# Surrogate-model predictions for known or invented materials (not calculations)

An oxygen substitutional on arsenic (O_As) in aktashite (Cu₆Hg₃As₄S₁₂) was studied in ML-HSE06 (remark: further charges may be stable), where its transition level above valence band (0/-1) equals 0.45 eV.